Surrogate-model predictions

* monoclinic HfO2, interstitial vanadium next to interstitial vanadium: estimated hybrid DFT (HSE06) (remark: shallow levels aren't counted) (6+/4+) thermodynamic transition level below the conduction band edge 3.8 eV